Estimates, from a fitted model

For each compound: ML-estimated optical refractive index; ML-estimated incompressibility [GPa]; ML-estimated formation enthalpy [eV/atom]
BaSr₂MgSi₁.₉Ti₀.₁O₈: 1.8 104 -3.3
Cs₂CdF₄: 1.5 35.2 -2.8
GdAgO₂: 2.2 108 -2.4
K6S2ClO8F: 1.5 29.6 -2.2
CaSc5H3O10: 1.9 124 -3.2
NiH₁₂N₂Cl₄O₂: 1.6 21.7 -0.8
SrMnP₂Cu₂O₈ [C2/c, No. 15]: 1.8 75 -2.3
NaHo0.005Lu0.995F4: 1.4 78 -4.0
Zn₀.₂Be₀.₈O: 1.8 197 -2.9
SrNiC2O6: 1.7 91 -2.0
Rb₂NiCl₄ [I4/mmm, No. 139]: 1.6 16.9 -1.7
CaH₂CBrS₃ [C2/m, No. 12]: 2.0 21.8 -0.72
Sr2Ca2Sb6Mo2O13: 2.4 60 -2.0
PrGa₃F₁₂: 1.5 56 -3.3
NaPH₂SeO₇: 1.5 35.9 -1.6
Ru₀.₈₁Ir₀.₁₉Se₂: 4.3 150 -0.54
Nb₀.₂Ta₀.₈BO₄: 2.2 273 -3.0
K₃NaFeBr₆: 1.7 17.2 -1.6
Zn₀.₄₉₃Cd₀.₄₉₃Te₀.₇₅₅Sb₀.₂₅₉: 3.0 45.4 -0.43
ordered Sn₀.₅Si₀.₅O₂: 1.8 133 -2.5
CeSr₂AsO₆: 1.9 118 -3.0
NaLaVHO5: 1.9 65 -2.6
Na₂Pt₂S₃O₁₂: 1.7 36.1 -1.4
Eu₄PI₃O: 2.4 32.2 -2.1